Surrogate-model predictions

| formula | theory | W_sep [J m⁻²] |
|---|---|---|
| Cu3Au-type HfIr3(111)/MgCu2-type YPt2(111) stack | ML-r2SCAN+rVV10 | 4.28 |